Estimated by a model fitted to DFT

Crystal & Symmetry & System & Method & Remark & Result \\
\hline
diamond cubic Si & - & interstitial Cl next to interstitial Na & surrogate HSE06 & - & energy lowering upon pairing, Cl_i(+1) + Na_i(+1) → Cl_i–Na_i(+2) -0.06 eV \\
α-quartz SiO2 & - & Se at a site normally held by O paired with the N interstitial at nearest-neighbour distance & surrogate HSE06 & shallow levels aren't counted & transition level above valence band (+2/+1) 1.03 eV \\
diamond-cubic Ge & - & potassium in place of one germanium atom beside carbon in place of one germanium atom & ML-predicted HSE06 & - & binding energy associated with C_Ge(0) + K_Ge(+1) → C_Ge–K_Ge(+1) 1.2 eV \\
Hf0.5Zr0.5O2 in hafnia's polar orthorhombic form, with Hf and Zr in alternate (001) planes & - & Al on Zr's site next to Si on O's site & ML-HSE06 & - & binding energy (positive if they attract) (Al_Zr(-1) + Si_O(0) → Al_Zr–Si_O(-1)) 1.11 eV \\
YOF & - & Fe_Y-V_Y pair [-2], rhombohedral & estimated r2SCAN & - & diffusion barrier 2.98 eV \\
NiSi2 & Fm-3m & Mn_Si with a neighbouring V_Si, fluorite-type & surrogate r2SCAN & - & migration energy 1.78 eV \\
zinc-blende ZnS & - & C substituting for Zn and Na occupying one Zn site side by side & ML-predicted HSE06 & - & energy lowering upon pairing, C_Zn(-2) + Na_Zn(-1) → C_Zn–Na_Zn(-3) -0.29 eV \\
monoclinic HfO2 & P21/c & magnesium atom occupying a hafnium site next to an O_i interstitial & ML-HSE06 & - & energy released by the reaction Mg_Hf(0) + O_i(+1) → Mg_Hf–O_i(+1) 1.33 eV \\
zinc-blende InP & F-43m & Lu on In's site next to interstitial Be & ML-estimated HSE06 & shallow levels aren't counted & location of ε(+2/0) above the valence band edge 1.33 eV \\
ZnTe & - & Ga substituting Te and migrating via a Te vacancy with charge +1, zinc-blende & ML-estimated r2SCAN & - & migration barrier 1.52 eV \\
monoclinic ZrO2 & - & Cu on Zr's site next to Ge on Zr's site & ML-estimated HSE06 & - & binding energy (positive if they attract) (Cu_Zr(-2) + Ge_Zr(0) → Cu_Zr–Ge_Zr(-2)) 0.52 eV \\
zinc-blende GaP & - & Fe on the Ga sublattice directly beside the H interstitial & ML-estimated HSE06 & - & binding energy at E_F = the conduction band's bottom -0.14 eV \\
wurtzite GaN & - & nearest-neighbour configuration of interstitial F and the Co_i defect & ML-predicted HSE06 & - & E_B (neutral) 3.43 eV \\
SiGe, ordered as zinc blende (the real alloy is random) & - & extra Co atom between lattice sites paired with Au substituting for Si at nearest-neighbour distance & ML-predicted HSE06 & - & binding energy with the Fermi level at mid-gap 0.81 eV \\
2H-MoS2 & P63/mmc & substitutional bromine on the sulfur sublattice paired with a Mn_i interstitial & ML-predicted HSE06 & shallow levels aren't counted & thermodynamic +1/0 level above the valence band 1.33 eV \\
C & Fd-3m & nearest-neighbor pair of a Li_i interstitial and an extra, interstitial chlorine atom & ML-HSE06 & - & complex binding energy with E_F at mid-gap 1.32 eV \\